Machine-learning estimates, not calculations

At the surrogate r2SCAN+rVV10 level, the fcc platinum (111)/tetragonal hafnium dihydride (101) interface shows an interfacial work of separation of 4.1 J m⁻².
According to surrogate r2SCAN+rVV10, a film of bismuth (0001) on lithium chloride (001) (rock salt structure) (remark: this method failed a lab check: a work of adhesion's change between two substrates) has an interfacial work of separation of 0.2 J m⁻².
According to surrogate r2SCAN+rVV10, Y(0001) on MoC(10−11) (tungsten carbide structure) (remark: this method has passed no lab check, and failed one on pairs that react) has an interfacial work of separation of 3.4 J m⁻².
At the surrogate r2SCAN+rVV10 level, the fcc platinum (100)/rhombohedral Pd₂₀Te₇ (01-12) interface shows an interfacial work of separation of 3.1 J m⁻².
According to surrogate r2SCAN+rVV10, the monoclinic copper germanium sulfide (010)/orthorhombic Gd₃NbO₇ (100) interface has an interfacial work of separation of 1.2 J m⁻².
At the surrogate r2SCAN+rVV10 level, Fm-3m Co2MnSi(110) on P6/mmm YbSi2(11-21) shows an interfacial work of separation of 3.1 J m⁻².
At the surrogate r2SCAN+rVV10 level, the orthorhombic gold(III) oxide (010)/monoclinic gallium(III) selenide (010) interface shows an interfacial work of separation of 2.1 J m⁻².
At the surrogate r2SCAN+rVV10 level, Fm-3m TaN(100) on P42/mnm TiO2(100) (remark: this method failed a lab check: work of separation) shows an interfacial work of separation of 2 J m⁻².
At the surrogate r2SCAN+rVV10 level, the hexagonal hafnium diboride (0001)/tetragonal PaAs₂ (001) interface shows an interfacial work of separation of 3.3 J m⁻².
At the surrogate r2SCAN+rVV10 level, the tetragonal strontium molybdate (001)/hexagonal zinc oxide (11-20) interface shows an interfacial work of separation of 1.3 J m⁻².
At the surrogate r2SCAN+rVV10 level, Pm-3m ScAl3(100) on I4/mmm Sr3Ti2O7(001) (remark: this method failed a lab check: work of separation) shows an interfacial work of separation of 1.9 J m⁻².
According to surrogate r2SCAN+rVV10, the CsCl-type NdCd (100)/tetragonal MnIr (101) interface has an interfacial work of separation of 3.2 J m⁻².
According to surrogate r2SCAN+rVV10, P63/mmc PtSb(10-10) on Pa-3 CuS2(110) has an interfacial work of separation of 0.8 J m⁻².
At the surrogate r2SCAN+rVV10 level, Pbcn Mo2C(010) on P4/mmm FePt(001) shows an interfacial work of separation of 4.7 J m⁻².
According to surrogate r2SCAN+rVV10, the D03 triiron aluminide (111)/orthorhombic yttrium monosilicide (111) interface has an interfacial work of separation of 2.8 J m⁻².
According to surrogate r2SCAN+rVV10, a film of nickel monoaluminide (110) on zirconia (110) (polar orthorhombic hafnia structure) (remark: this method failed a lab check: a work of adhesion's change between two substrates) has an interfacial work of separation of 1.7 J m⁻².